Surrogate-model predictions

With estimated r2SCAN, we obtain for the -1 state of H atom at an interstitial site in InGaAs2 (ordered zinc-blende) a hopping barrier for long-range diffusion of 0.72 eV.